# Predictions of a model fitted to DFT for known or invented materials (not calculations)

1. Sr2AsO3N [Pnma]: ML-r²SCAN+rVV10 incompressibility 88 GPa
2. Mg6Pd2Au [P42/mnm]: ML-PBEsol incompressibility 71 GPa